Estimated by a model fitted to DFT

Q: What does ML-estimated HSE06 give for a Cu_i interstitial beside a Bi_Ge substitution in zinc-blende SiGe (F-43m) (an ordered alloy)?
A: The association energy for Bi_Ge(+1) + Cu_i(+1) → Bi_Ge–Cu_i(+2) is -0.26 eV.

Task: estimate the ML-predicted HSE06 result for interstitial Mn next to interstitial O in germanium.
Answer: binding energy (positive if they attract) (Fermi level at the conduction band's bottom) 0.53 eV

Q: What does ML-HSE06 give for a Fe interstitial beside substitutional Re on the In sublattice in bixbyite In2O3 (Ia-3)?
A: The binding energy (positive if they attract) (Re_In(+3) + Fe_i(+1) → Re_In–Fe_i(+4)) is -0.95 eV.

Q: What does ML-HSE06 give for substitutional Sn on the Si site and substitutional Be on the Si site on neighbouring sites in 4H-SiC?
A: The binding energy (positive if they attract) (Fermi level at mid-gap) is 0.07 eV.

Task: estimate the ML-estimated HSE06 result for Mg on Hf's site next to interstitial Be in HfSiO4 (I41/amd).
Answer: complex binding energy with E_F at the valence band's top 0.5 eV

Task: estimate the ML-hybrid DFT (HSE06) result for a complex of interstitial copper and interstitial vanadium in diamond (carbon).
Answer: binding energy of the complex (EF at the CBM, energy cost of separating the pair) 2.14 eV

Task: estimate the surrogate HSE06 result for iron in place of one silicon atom paired with an extra, interstitial copper atom in α-quartz SiO2 (P3221).
Answer: energy gain upon Fe_Si(-1) + Cu_i(+1) → Fe_Si–Cu_i(0) 1.55 eV

Task: estimate the surrogate HSE06 result for S on As's site next to interstitial Be in zinc-blende GaAs (F-43m).
Answer: energy released by the reaction S_As(+1) + Be_i(+2) → S_As–Be_i(+3) -0.9 eV

Q: What does estimated HSE06 give for the Mo_Al-Ti_Al pair in wurtzite AlN?
A: The binding energy associated with Mo_Al(+3) + Ti_Al(+1) → Mo_Al–Ti_Al(+4) is -1.71 eV.

Task: estimate the ML-estimated HSE06 result for Ge in place of one Si atom paired with a Pd_Si substitution in silicon.
Answer: fixed-charge binding energy (q = +1) 0.07 eV

Task: estimate the ML-predicted HSE06 result for the Se-on-N substitution and a vacancy on the N sublattice on neighbouring sites in orthorhombic Si2N2O.
Answer: binding energy for Se_N(+1) + v_N(+1) → Se_N–v_N(+2) -0.26 eV

Q: What does ML-HSE06 give for Ge on Ga's site next to interstitial Li in wurtzite GaN?
A: The energy gain upon Ge_Ga(+1) + Li_i(+1) → Ge_Ga–Li_i(+2) is -0.48 eV.